At the ML-r2SCAN+rVV10 level, Pt(001) bonded to Li<sub>3</sub>PO<sub>4</sub>(010) (remark: this method failed a lab check) shows a reversible work per unit area to separate the interface into two free surfaces of 0.76 J m⁻².